Estimates for ideal, clean interfaces

According to surrogate r2SCAN+rVV10, a film of CuAu (101) on zirconia (1̄11) (baddeleyite structure) (remark: this method failed a lab check: a work of adhesion's change between two substrates) has a work of separation of 0.86 J/m².